Learned estimates of DFT results for possibly hypothetical materials:

Crystal & Space group & Theory & DOS at the Fermi level [per eV per atom] \\
\hline
AlMn$_{4}$Ti$_{3}$ & P4/mmm & ML-r²SCAN & 0.75 \\
SnAlTi$_{4}$C$_{2}$ & P-6m2 & ML-r²SCAN & 0.336 \\
Pt$_{13}$Li$_{3}$S$_{7}$ & R3m & ML-r²SCAN & 0.422 \\
Ir$_{2}$Li$_{2}$Si$_{2}$B & Cmc2$_{1}$ & ML-r²SCAN & 0.204 \\